Estimated by a model fitted to DFT

When B on C's site next to Ga on C's site in 4H-SiC [P63mc] is calculated with estimated HSE06 hybrid DFT, the pairing energy (B_C^{-1} + Ga_C^{0} -> (B_C–Ga_C)^{-1}, positive = bound) is 0.48 eV.